monoclinic TaVCoB10W2 (space group C2/m)
functional: ML-r²SCAN
volume: 8.6 Å3/atom

monoclinic AlAs3S5Cl4 (space group P2_1/m)
functional: ML-r2SCAN+rVV10
volume: 26 Å3/atom